These calculated values have been blurred a little, so none is exact

[approximate HSE06] cubic In2O3, complex of Sn substituting for In and a V_In vacancy (remark: the host may rearrange around Sn_In–v_In(+2); the host may rearrange around Sn_In–v_In(+1)): thermodynamic +2/+1 level above the valence band = 0.5 eV
[approximate HSE06] θ-Al2O3, Ga occupying one Al site and one Mg atom in place of a host Al atom side by side: +1/0 level relative to the VBM = 0.47 eV
[approximate HSE06] α-quartz SiO2 (space group P3221), As on Si's site next to Mg on Si's site (remark: the host may rearrange around As_Si–Mg_Si(+2); the host may rearrange around As_Si–Mg_Si(+1)): ε(+2/+1) − E_V = 1.05 eV
[approximate HSE06] cubic BAs (space group F-43m), complex of the As_B substitutional defect and the Si_B substitutional defect at nearest-neighbour separation: ε(+3/+2) above the valence band maximum = 0.61 eV
[approximate HSE06] 4H-SiC, first-neighbour pair formed by the P_Si substitutional defect and the C monovacancy: +1/0 ionization level above the VBM = 1.54 eV
[approximate HSE06] C (space group Fd-3m), As on C's site next to interstitial C: transition level above valence band (+2/+1) = 0.56 eV
[approximate HSE06] β-Si3N4, complex of a C_N substitution and Si substituting for N (remark: the host may rearrange around C_N–Si_N(+2)): thermodynamic charge transition level (+2/0) from the valence band = 0.99 eV
[approximate HSE06] HfSiO4 (space group I41/amd), F on O's site next to a vacancy of O: +3/+1 level, VBM-referenced = 3.4 eV
[approximate HSE06] hexagonal La2O3 (space group P-3m1), Hf atom occupying a La site: transition level above valence band (+1/-1) = 4.95 eV
[approximate HSE06] m-HfO2, S on the O sublattice in the first coordination shell of substitutional Lu on the Hf site (remark: a level of Lu_Hf–S_O may be missing): ε(+1/-1) above the valence band maximum = 2.36 eV
[approximate HSE06] β-Ga2O3 (space group C2/m), Li on Ga's site next to N on O's site (remark: Li_Ga–N_O(+5) has rearranged away from the named sites; the host may rearrange around Li_Ga–N_O(+5); Li_Ga–N_O(+5) may not be converged): +5/+3 level relative to the VBM = 0.91 eV
[approximate HSE06] w-AlN, Zn on Al's site next to a vacancy of N: E(+2/+1) − E_VBM = 1.61 eV
[approximate HSE06] wurtzite GaN, vacancy of N next to interstitial H (remark: the atom fills the vacancy): transition level for +2/0 relative to the VBM = 2.47 eV
[approximate HSE06] Hf0.5Zr0.5O2 in hafnia's polar orthorhombic form, with Hf and Zr in alternate (001) planes, complex of N replacing an O atom and a W_Hf substitution (remark: N_O–W_Hf(+5) may not be converged; a level of N_O–W_Hf may be missing): transition level above valence band (+5/+3) = 0.78 eV
[approximate HSE06] zinc-blende GaP, first-neighbour pair formed by a vacant Ga site and one Cd atom in place of a host Ga atom (remark: Cd_Ga–v_Ga(0) can rearrange into a lower defect; the host may rearrange around Cd_Ga–v_Ga(0); Cd_Ga–v_Ga can rearrange into a lower defect): 0/-2 thermodynamic level (from VBM) = 0.54 eV
[approximate HSE06] rock-salt MgO, nearest-neighbor pair of a missing O atom and B substituting for Mg (remark: B_Mg–v_O can rearrange into a lower defect): +1/0 ionization level above the VBM = 5.8 eV